# ML estimates for materials that may not exist (not simulated directly)

1. As1 In1 Se1 Zn1 (No. 160), Mg interstitial defect: an ML model of the study of a defect (r2SCAN+rVV10, against HSE06's band edges, with one trapped carrier's self-interaction removed) (remark: further charges may be stable) E_form (mid-gap Fermi level, growth conditions favoring the defect) 1.29 eV